ML-r2SCAN+rVV10 shifted to the HSE06 gap gives C12H12Br2 in P-1, No. 2 an energy at which direct absorption first reaches 1 per micrometre of 4.3 eV.
ML-r2SCAN shifted to the HSE06 gap predicts that Nd3 O4 S3 Ta1 in Pna21, No. 33 has an energy at which direct absorption first reaches 1 per micrometre of 3.9 eV.
ML-r2SCAN shifted to the HSE06 gap gives Ra2BaC6O6N6 in R-3 an energy at which direct absorption first reaches 1 per micrometre of 6.1 eV.
ML-r2SCAN+rVV10 shifted to the HSE06 gap gives C16H12Cl2O5Pb in C2/c an energy at which direct absorption first reaches 1 per micrometre of 3.9 eV.
ML-r2SCAN shifted to the HSE06 gap gives Ag3CuMg2F9 in C2/m an energy at which direct absorption first reaches 1 per micrometre of 3.9 eV.
ML-r2SCAN shifted to the HSE06 gap predicts that Co1 Li1 O6 Se2 in C2/m, No. 12 has an energy at which direct absorption first reaches 1 per micrometre of 3.4 eV.
ML-r2SCAN shifted to the HSE06 gap predicts that Cs7 F19 Mg6 in P21/c, No. 14 has an energy at which direct absorption first reaches 1 per micrometre of 8.9 eV.
ML-r2SCAN+U shifted to the HSE06 gap gives As2 F12 Mn1 O4 S2 in Fdd2, No. 43 an energy at which direct absorption first reaches 1 per micrometre of 4.6 eV.
ML-r2SCAN shifted to the HSE06 gap gives BaFe2In2O7 in P42/mnm an energy at which direct absorption first reaches 1 per micrometre of 3.7 eV.
ML-r2SCAN+rVV10 shifted to the HSE06 gap predicts that C15H15ClN4Se4 in P-1, No. 2 has an energy at which direct absorption first reaches 1 per micrometre of 2.8 eV.
ML-r2SCAN+U shifted to the HSE06 gap predicts that Ca1 Mo1 O6 Ti1 in P42nm, No. 102 has an energy at which direct absorption first reaches 1 per micrometre of 3.3 eV.
ML-r2SCAN shifted to the HSE06 gap predicts that F2 Mg2 O3 Te1 in Pnma, No. 62 has an energy at which direct absorption first reaches 1 per micrometre of 6.0 eV.
ML-r2SCAN+rVV10 shifted to the HSE06 gap predicts that Ca9 Cl32 Ge4 Sr3 in P-1, No. 2 has an energy at which direct absorption first reaches 1 per micrometre of 4.9 eV.
ML-r2SCAN shifted to the HSE06 gap predicts that Ca2 F8 Sr1 Zn1 in P2/m, No. 10 has an energy at which direct absorption first reaches 1 per micrometre of 8.4 eV.
ML-r2SCAN+rVV10 shifted to the HSE06 gap gives Ga2 Se4 Sr1 in I422, No. 97 an energy at which direct absorption first reaches 1 per micrometre of 3.6 eV.
ML-r2SCAN+U shifted to the HSE06 gap predicts that Cd2MnBr6 in P2/c has an energy at which direct absorption first reaches 1 per micrometre of 4.3 eV.